Machine-learning estimates, not calculations

At the ML-r²SCAN+rVV10 level, I4/m Ti5Te4(100) on Pbcn V2C(110) shows an ideal work of separation (W_sep) of 1.72 J/m².
At the ML-r²SCAN+rVV10 level, cubic YN (100) grown on tetragonal KAlF4 (001) shows an ideal work of separation (W_sep) of 0.39 J/m².
According to ML-r²SCAN+rVV10, Fd-3m NdPt2(111) on Cmcm CaAg(010) has an ideal work of separation (W_sep) of 2.1 J/m².
At the ML-r²SCAN+rVV10 level, cubic InSb (110) grown on orthorhombic Sc2S3 (001) shows an ideal work of separation (W_sep) of 0.37 J/m².